Machine-learning estimates, not calculations

Q: What does ML-predicted HSE06 give for Ag at a Ga site next to interstitial H in wurtzite GaN?
A: The binding energy for Ag_Ga(-1) + H_i(+1) → Ag_Ga–H_i(0) is 1.51 eV.

Task: estimate the estimated HSE06 result for the C_Hf-Cu_i complex in monoclinic HfO2.
Answer: defect-pair binding energy for C_Hf(-3) + Cu_i(-1) → C_Hf–Cu_i(-4) 2.95 eV

Q: What does ML-estimated HSE06 give for substitutional Cl on the C site next to N on the C sublattice in 4H-SiC?
A: The complex binding energy, Cl_C(+3) + N_C(+1) → Cl_C–N_C(+4) is -1.28 eV.

Task: estimate the ML-estimated HSE06 result for the H interstitial paired with one Co atom in an interstitial position at nearest-neighbour distance in silicon.
Answer: energy released by the reaction Co_i(+1) + H_i(-1) → Co_i–H_i(0) 1.27 eV

Q: What does ML-estimated HSE06 give for Br on O's site next to La on Zr's site in HfZrO4 (Pc) (an ordered alloy)?
A: The binding energy (positive if they attract) (between neutral defects) is 4.84 eV.